At the ML-HSE06 with spin–orbit coupling level, the Si–SiGe (Ge fraction 0.59375) heterointerface on Si0.6875Ge0.3125(001) (remark: this method failed a lab check) shows a hole barrier from the first layer into the second of -0.46 eV. At the ML-r²SCAN level, a dilute Mg solute in Ta in P63/mmc shows a heat of solution from its element of 1.02 eV. According to ML-r²SCAN, CoNbTa2B3 in No. 42 has a formation energy of -0.70 eV per atom. At the ML-r²SCAN level, the (100) BiCdLi surface in No. 62 shows a surface energy of 0.33 J/m². At the ML-r²SCAN+rVV10 level, amorphous Sn59Bi36Sb5 oxide (remark: a learned potential made the glass) shows a formation energy of -1.64 eV/atom. According to ML-r²SCAN+rVV10, a film of cubic SrO(100) on cubic HfW2(100) (remark: this method failed a lab check) has a work of separation of 2.00 J/m². According to ML-r²SCAN+U, V5CrNi24O30 in No. 12 has a bulk modulus of 206 GPa. According to ML-r²SCAN with HSE06 band edges, the Mg_Al defect in Al2Ca3N4 in No. 15 (remark: further charges may be stable) has a transition level above valence band (0/-1) of 0.63 eV. According to ML-r²SCAN, the (111) surface of LaCu4In in F-43m has a surface energy of 1.28 J/m². According to ML-r²SCAN with hybrid band edges, GaN covered by a-AlO1.29N0.14 (remark: a learned potential made the glass; this method failed a lab check) has an electron barrier of 2.37 eV. At the ML-r²SCAN level, the (011) bismuth niobate surface in No. 60 (from the bulk band edges) shows an ionization potential of 5.85 eV. At the ML-r²SCAN level, the (102) Pt2Sn4Ru4Gd surface in No. 121 shows a surface energy of 1.60 J/m². At the ML-r²SCAN level, V3Pd on InAlAs2(110) shows an interface energy of 0.74 J/m². According to ML-r²SCAN with HSE06's shift, GeSbS glass (atomic ratio Ge:Sb:S = 23:28:49) (remark: a learned potential made the glass; this method failed a lab check) has a predicted Tauc gap of 0.98 eV. According to ML-r²SCAN, PbRhBe2 in Fm-3m has a formation energy of 0.00 eV per atom. At the ML-r²SCAN+rVV10 level, Al22Ti11.9Ba4.6O61.5 glass (remark: a learned potential made the glass) shows a Young's modulus of 111 GPa. According to ML-r²SCAN, Bi4CrSb6 in No. 186 has a resistivity at 300 K of 127 μΩ cm. At the ML-r²SCAN level, Sn18.7Ga6.7In6.7Zn5.2O62.7 glass (remark: a learned potential made the glass) shows a static dielectric constant of 14.5. According to ML-r²SCAN+rVV10 with HSE06 band edges, the hexagonal YSi2(10-10)/orthorhombic InS(010) interface (remark: this method failed a lab check) has an electron barrier of 0.76 eV. According to ML-r²SCAN, a dilute solid solution of tungsten in fcc palladium has a heat of solution from its element of -0.84 eV. According to ML-HSE, GaSiF5 in No. 71 has an electronic permittivity of 2.23. At the ML-r²SCAN level, BiAs3Se6 in No. 11 shows an electronic permittivity by r2SCAN of 16.0. At the ML-r²SCAN level, RuFeGe3 in No. 116 (remark: without LO-TO splitting) shows a highest zone-center phonon frequency of 344 cm⁻¹. According to ML-r²SCAN, a dilute solid solution of palladium in bcc molybdenum has a heat of solution from its element of 0.95 eV. According to ML-GGA-PBEsol, AlGa4Ir3 in No. 10 has a shear modulus of 67 GPa. According to ML-r²SCAN, the (110) V2Ti surface in No. 139 has a surface energy of 2.16 J/m². According to ML-r²SCAN with HSE06 band edges, Si vacancy in Be6SiC4 in R3m (in the growth that favours it most) (remark: further charges may be stable) has a formation energy with Fermi level in mid gap of 3.52 eV. According to ML-r²SCAN, Mg8AcBa3 in No. 194 (remark: without LO-TO splitting) has a highest zone-center phonon frequency of 238 cm⁻¹. According to ML-r²SCAN, Y3Al9Ga3Sb2 in P1 has a plasma frequency of 3.95 eV. At the ML-r²SCAN+rVV10 level, a film of cubic PbSe(110) on cubic HfPdSn(110) (remark: this method failed a lab check) shows a work of separation of 2.18 J/m². At the ML-r²SCAN+rVV10 level, Y3NTe3 in No. 82 shows a hole mass of 0.52 m_e. At the ML-r²SCAN level, Rh2PrB2 in No. 139 shows a formation energy of -0.76 eV per atom.